Neural-network predictions for possibly hypothetical materials

With ML-r²SCAN+rVV10, we obtain for amorphous Si26Se51Te23 (remark: a learned potential made the glass) a Young's modulus of 12.8 GPa.